Surrogate-model predictions for real and hypothetical materials (not first-principles results).

CsUNbO6(110) surface (P21/c); ML-DFT-r2SCAN; estimated band gap at the surface 1.95 eV